Estimates, from a fitted model

# ML-estimated E_g [eV]; ML-estimated bulk modulus B [gigapascals]
TbTeBr, 1.97, 25.5
BaB₅H₂PbClO₁₀, 4.38, 58
CaAl5S6, 2.60, 49.3
Mn₀.₅₃Zn₀.₄₇GeN₂, 2.63, 170
Sn₂SbSeSI₃, 1.56, 20.8
Sb₁.₈Bi₀.₂Se₃, 1.02, 33.1
CdSbSeO, 1.49, 45.3
Tl₀.₁₆Au₁.₈₄S, 1.78, 42.0
Gd₃Al₃Pb₂S₁₁, 2.40, 54
CaZrO0.51S2.49, 2.41, 81
K₂Cu₃Ge₄O₁₂, 2.76, 56
Al₀.₃Cd₀.₇Sb₀.₄₅Te₀.₅₅, 1.51, 45.8
Ca3In1.84Ga0.16As4, 1.02, 50.0
Ba0.97Sr0.03CoSO, 1.28, 64
NaFeAs₂O₇, 2.42, 65
Cd2IrO4, 0.65, 168
KHoO2, 5.96, 86
Pna2₁ CdH₁₀C₃SeCl₂O₂, 4.20, 12.5
Ag₀.₉₆Tl₀.₀₄Br, 2.60, 37.1
CrN₂O₆, 3.26, 20.1
Cs₂SnI₀.₈Cl₅.₂, 3.18, 10.9
Na2SiTe2O9, 3.78, 83
Ga₀.₃In₁.₇Se₃, 1.92, 34.4
Cu₀.₇₅Mn₀.₂₅ZrN₂, 1.23, 185
P2₁2₁2₁ BaGeTeSe₂, 1.53, 25.0
R-3m TlYS2, 2.10, 48.6
Al₄SnPb₄S₁₂, 2.16, 31.0
Co(ClO₃)₂, 4.61, 23.1
Bi₃MoO₁₁Yb₃, 2.85, 107
K₂SnBi₂Se₆, 1.08, 25.1
Zr₀.₉₇Hf₀.₀₃S₂, 1.80, 37.6
P4₂/mnm Ge₀.₇₃₂₆Pt₀.₀₀₇₄V₀.₂₁O₂, 2.65, 212